Surrogate-model predictions

Calculations on the interstitial Lu atom [+3] in HfO2 in Pca21 (polar orthorhombic) with estimated r2SCAN yield a long-range migration barrier of 2.52 eV.
With ML-predicted HSE06, we obtain for phosphorus at a silicon site beside fluorine replacing a silicon atom in 4H-SiC in P63mc a binding energy (positive if they attract) (F_Si(+1) + P_Si(+1) → F_Si–P_Si(+2)) of 0.22 eV.